Estimated by a model fitted to DFT

## HfO2 (Pca21), complex of substitutional P on the O sublattice and the O vacancy
surrogate HSE06 results
remark: shallow levels aren't counted
depth of the +7/+5 level below the CBM: 4.55 eV

## 4H-SiC, complex of As in place of one Si atom and S substituting for C
ML-estimated HSE06 results
remark: shallow levels aren't counted
ε(+3/+2) measured down from the conduction band edge: 1.85 eV